Output of a DFT surrogate for known or invented materials (not simulated directly)

Calculations on a (001)-oriented surface of GaPd₂Hf₂Sb (space group I4̄2d, #122) (from the bulk band edges) with ML-r2SCAN yield an ionization energy of 4.38 eV.
With ML-r²SCAN+U, we obtain for the (001) surface of Sr3Fe2O5 (space group Immm) (from the bulk band edges) an ionization energy of 2.78 eV.
Calculations on the (011) surface of Rb2Li5B7O14 (space group Ama2) (from the bulk band edges) with ML-r2SCAN yield an ionization energy of 5.88 eV.
With ML-r2SCAN, we obtain for the (11-1) surface of Dy4O5S (space group P2/m) (from the bulk band edges) (remark: 4f levels left out) an ionization energy of 5.44 eV.
With ML-r2SCAN, we obtain for a (112̄0)-oriented surface of Be₂BO₃Cl (space group R3̄c, #167) (from the bulk band edges) an ionization energy of 8.87 eV.
With ML-HSE06, we obtain for a (210)-oriented surface of SrAl₂P₄O₁₄ (space group Pca2₁, #29) (from the bulk band edges) an ionization energy of 9.25 eV.
With ML-r2SCAN, we obtain for a (010)-oriented surface of Sr₃In₂Ta₄O₁₆ (space group P2₁/c, #14) (from the bulk band edges) an ionization energy of 6.81 eV.
Calculations on a (100)-oriented surface of NiGeO₃ (space group Pnma, #62) (from the bulk band edges) with ML-HSE06 yield an ionization energy of 8.19 eV.
Calculations on the (011) surface of Y6CdBr10 (space group P-1) (from the bulk band edges) with ML-r²SCAN+rVV10 yield an ionization energy of 3.83 eV.
Calculations on a (001)-oriented surface of LuSr₃Sb₃ (space group P2₁/c, #14) (from the bulk band edges) with ML-HSE06 yield an ionization energy of 3.48 eV.
Calculations on the (001) surface of Ca2SrSnSe4 (space group P2/m) (from the bulk band edges) with ML-HSE06 yield an ionization energy of 4.11 eV.
With ML-r²SCAN+rVV10, we obtain for a (241̄)-oriented surface of ReMo₈S₁₅ (space group Cm, #8) (from the bulk band edges) an ionization energy of 5.26 eV.
Calculations on the (211) surface of RbAt (space group Pm-3m) (from the bulk band edges) with ML-r2SCAN yield an ionization energy of 5.04 eV.
With ML-r2SCAN, we obtain for a (101̄)-oriented surface of Tc₂NaK₃O₈ (space group C2/m, #12) (from the bulk band edges) an ionization energy of 3.46 eV.
With ML-HSE06, we obtain for a (110)-oriented surface of clinopyroxene MnCaGe₂O₆ (from the bulk band edges) an ionization energy of 6.49 eV.
With ML-HSE06, we obtain for a (101)-oriented surface of Nd₂Te₂O (space group Immm, #71) (from the bulk band edges) (remark: 4f levels left out) an ionization energy of 5.13 eV.
Calculations on a (111)-oriented surface of ZrPbBa₂O₆ (space group Fm3̄m, #225) (from the bulk band edges) with ML-r2SCAN yield an ionization energy of 4.83 eV.
With ML-HSE06, we obtain for the (110) surface of SrBi2Nb2O9 (space group Cmc21) (from the bulk band edges) an ionization energy of 7.42 eV.
With ML-r²SCAN+rVV10, we obtain for a (100)-oriented surface of Nd₂O₃ (space group Pnma, #62) (from the bulk band edges) (remark: 4f levels left out) an ionization energy of 6.01 eV.
Calculations on the (100) surface of NaMo6Cl13 (space group P-1) (from the bulk band edges) with ML-r²SCAN+U+rVV10 yield an ionization energy of 6.93 eV.
With ML-HSE06, we obtain for a (110)-oriented surface of valentinite (Sb₂O₃) (from the bulk band edges) an ionization energy of 5.68 eV.
With ML-HSE06, we obtain for a (001)-oriented surface of AgOCBr (space group P2₁/m, #11) (from the bulk band edges) an ionization energy of 6.86 eV.
With ML-HSE06, we obtain for a (100)-oriented surface of yavapaiite-type SrGeP₂O₈ (space group C2/m, #12) (from the bulk band edges) an ionization energy of 10.44 eV.
With ML-r²SCAN+rVV10, we obtain for the (2-1-13) surface of InGe2SbTe6 (space group R3) (from the bulk band edges) an ionization energy of 5.19 eV.